Learned estimates of DFT results for real and hypothetical materials (not first-principles results).

| Compound | Space group | Theory | Shear-wave speed cs [km s⁻¹] |
|---|---|---|---|
| C12H28Cs2MgN12O22 | P-1 | ML-r²SCAN+rVV10 | 1.96 |
| hexagonal BaLaIr2Bi4 | P-6 | ML-r²SCAN | 1.47 |
| monoclinic Bi2CuGa2 | C2/m | ML-r²SCAN | 1.52 |
| rhombohedral RhPt2Al4 | R-3m | ML-r²SCAN | 3.13 |
| tetragonal Y2AlH2 | I4/mmm | ML-r²SCAN | 3.25 |
| monoclinic CsErSO | C2 | ML-r²SCAN+rVV10 | 1.79 |
| orthorhombic Rb8SnSb4 | Fddd | ML-r²SCAN+rVV10 | 1.34 |
| Mg2AsPO7 | Cm | ML-r²SCAN | 4.20 |
| monoclinic Ni6O11F | C2 | ML-r²SCAN+U | 3.39 |
| tetragonal CaCu8Zn4 | I4/mmm | ML-r²SCAN | 2.18 |
| tetragonal SrAg2HfSi | I4mm | ML-r²SCAN | 2.08 |
| rhombohedral Cu2RhRuO6 | R3 | ML-r²SCAN | 3.11 |
| monoclinic Cu2PbZr2F14 | C2/m | ML-r²SCAN | 2.33 |
| tetragonal La5BeSn6Rh9 | P4/mmm | ML-r²SCAN | 2.05 |
| tetragonal Hf2Ni2Ga | P4/mbm | ML-r²SCAN | 2.43 |
| SePtAuB | R3m | ML-r²SCAN | 1.62 |